Approximate values from a learned model:

Calculations on iron replacing gallium (Fe_Ga) in trigonal ordered Ga0.5Al0.5N (P3m1) with ML-r2SCAN with HSE06 band edges (remark: further charges may be stable) yield a (−/0) charge transition level above the VBM of 3.48 eV.
With ML-r2SCAN with HSE06 band edges, we obtain for potassium replacing barium (K_Ba) in layered perovskite BaLa2In2O7 (remark: further charges may be stable) a (−/0) charge transition level above the VBM of 0.52 eV.